ML estimates for materials that may not exist.

We ran ML-r²SCAN and r²SCAN+rVV10 on Cs2LiScI6 [P-3m1] and found that its static dielectric constant is 8.1.
We ran ML-DFT (r2SCAN) on Zn2GeO4 [I-42m, #121] and found that its static dielectric constant is 7.3.